Estimated by a model fitted to DFT

{"compound": "orthorhombic BaZnOS(110) with a trigonal Sm2O2S(0001) overlayer", "method": "ML-estimated r²SCAN+rVV10", "interface separation energy [J/m2]": 1.09}